triclinic KAuH3 [#2] was studied in ML-r2SCAN+rVV10, where its stiffness coefficient c33 equals 33 GPa.

Within ML-r2SCAN+rVV10, monoclinic Ti4Cr12Sn3Te12S3 [#11] is found to have a stiffness coefficient c33 of 79 GPa.

ZrRuB4 [Cmmm] was studied in ML-r²SCAN, where its stiffness coefficient c33 equals 496 GPa.

Within ML-r²SCAN, TaAlSi [Fdd2] is found to have a stiffness coefficient c33 of 389 GPa.

Within ML-r2SCAN+U, monoclinic BaCaVGaO5 [#5] is found to have a stiffness coefficient c33 of 217 GPa.

tetragonal Hf2ZrScZn4Ga8 [#123] was studied in ML-r²SCAN, where its stiffness coefficient c33 equals 178 GPa.

tetragonal Zr3Sc8Ru3Se24 [#123] was studied in ML-r²SCAN, where its stiffness coefficient c33 equals 110 GPa.

triclinic Y6RhBr10 [#2] was studied in ML-r2SCAN+rVV10, where its stiffness coefficient c33 equals 44 GPa.